Estimates, from a fitted model

# ML-estimated T_m [kelvin]
Tm2Cd is 1409
NiMnN is 1377
MgAs2 is 1026
TlHoSi2Se6 is 1178
DyOF is 2429
Zr0.107Nb0.963S2 is 1615
Tl5Y3 is 1344
monoclinic Tl2MnI4 (P21/m) is 636
Al0.8In0.2F3 is 1199
Re3P7 (Im-3m) is 1953
Cs2RuBr6 is 785
V3Bi3SO15 is 1068
La4Pr2Co2I7 is 1120
Cs3RhBr6 is 825
orthorhombic MnCl4 (Pbca) is 396
KSeGeN is 946
CdGeSO6 is 1203
Rb2HoSiH9 is 767
RuIn is 1819
Na2AsH5O6 is 640
Y5In3 is 1623
Ag12As4S13 is 759
RhBr3 is 730
FeBiS is 1165